# Approximate values from a learned model for real and hypothetical materials (not first-principles results)

Crystal, Symmetry, Theory, Clamped-ion dielectric permittivity ε(∞)
CaCN2, R-3m, ML-r2SCAN, 3.20
Ba2O8Sr2TiZr, I4mm, ML-r2SCAN and HSE06, 4.15